ML-r²SCAN+rVV10 predicts that the (111) surface of BaAg2CS4 (Ama2) has an IP of 4.80 eV.

ML-r²SCAN predicts that the interface between TiC and Si(001) has an interfacial energy of 1.12 J/m^2.

ML-HSE06 predicts that Br6Cl16Na12UV2 (P-3m1) has an estimated band-gap energy of 2.75 eV.

ML-HSE06 gives BaGa4O7 (P312) a clamped-ion dielectric permittivity ε(∞) of 3.16.